Source of all values: a machine-learned model estimating the named method's output, not calculations or measurements. Some random noise has been added.

Using ML-estimated r2SCAN, we find that the segregation energy (energy change on moving the dopant from inside the semiconductor to its most stable interface site) for substitutional B at the interface between Zr5Ge3 and Si(111) (remark: an idealized interface) is about -1.1 eV.
The ML-estimated r2SCAN interfacial segregation energy for the S_i defect at the interface between TiB2 (AlB2 type) and Ge(001) (remark: an idealized interface) is -2.7 eV.
The ML-estimated r2SCAN+rVV10 functional places the work of separation (relaxed separated slabs minus the joined interface, per unit area, with the impurity on its preferred side) for an overlayer of Sb(0001) on rock salt-type KCl(001) with H at 0.42 monolayer coverage at the buried interface (remark: this method failed a lab check: a work of adhesion's change between two substrates) at 0.3 J/m².
The ML-estimated HSE06 functional places the capture energy (drop in energy on adding one neutral interstitial to the neutral cluster) for a vacancy whose nearest neighbours include four B in Si (Fd-3m) with one Cr atom in an interstitial position attached at about 2.68 eV.
Estimated interfacial segregation energy (energy at the preferred interface site, taking the semiconductor interior as zero) for Pt at an interstitial site at the interface that Si(001) forms with Ca (fcc) (remark: an idealized interface) (ML-estimated r2SCAN): -3.4 eV.
What does ML-estimated r2SCAN give for the interfacial segregation energy of one Sb atom in place of a host Si atom at the junction of YPb2 and SiGe(110) (remark: an idealized interface)? -1.18 eV.
